Values estimated by a neural network (not calculations)

Formula, Functional, Remark, Result
"NaTaO3/La0.5Bi0.5GaO3 heterostructure, pseudomorphic on La0.5Y0.5AlO3(001)", an ML model of a dielectric-dependent hybrid with spin–orbit coupling, this method failed a lab check, VBO (NaTaO3 relative to La0.5Bi0.5GaO3) -1.09 eV
β-In0.5Ga1.5O3/β-Al0.25In0.25Ga1.5O3 on β-Al1.25In0.5Ga0.25O3(010), an ML model of a dielectric-dependent hybrid with spin–orbit coupling, this method failed a lab check, VBO (β-In0.5Ga1.5O3 relative to β-Al0.25In0.25Ga1.5O3) 0.03 eV
"PbZr0.25Sn0.75O3/Ba0.5Pb0.5Hf0.25Sn0.75O3 heterostructure, pseudomorphic on GdScO3(001)", an ML model of a dielectric-dependent hybrid with spin–orbit coupling, this method failed a lab check, VBO (PbZr0.25Sn0.75O3 relative to Ba0.5Pb0.5Hf0.25Sn0.75O3) 0.47 eV
"YLuO3/Na0.5Ag0.5TaO3 heterostructure, pseudomorphic on LaScO3(001)", an ML model of a dielectric-dependent hybrid with spin–orbit coupling, this method failed a lab check, VBO (YLuO3 relative to Na0.5Ag0.5TaO3) -0.04 eV
"KTaO3/Ba0.5Sr0.5ZrO3 heterostructure, pseudomorphic on KTa0.75Nb0.25O3(001)", an ML model of a dielectric-dependent hybrid with spin–orbit coupling, this method failed a lab check, VBO (KTaO3 relative to Ba0.5Sr0.5ZrO3) 0.16 eV
"YAl0.5Sc0.5O3/LaAl0.25Sc0.75O3 heterostructure, pseudomorphic on Na0.5Ag0.5SbO3(001)", an ML model of a dielectric-dependent hybrid with spin–orbit coupling, this method failed a lab check, VBO (YAl0.5Sc0.5O3 relative to LaAl0.25Sc0.75O3) -0.17 eV
PbSn0.5Zr0.5O3/K0.5Na0.5Ta0.25Nb0.75O3 on K0.5Na0.5Ta0.25Nb0.75O3(001), an ML model of a dielectric-dependent hybrid with spin–orbit coupling, this method failed a lab check, VBO (PbSn0.5Zr0.5O3 relative to K0.5Na0.5Ta0.25Nb0.75O3) 0.71 eV
"Sr0.5Pb0.5TiO3/BaSn0.5Ge0.5O3 heterostructure, pseudomorphic on NdScO3(001)", an ML model of a dielectric-dependent hybrid with spin–orbit coupling, this method failed a lab check, VBO (Sr0.5Pb0.5TiO3 relative to BaSn0.5Ge0.5O3) 1.14 eV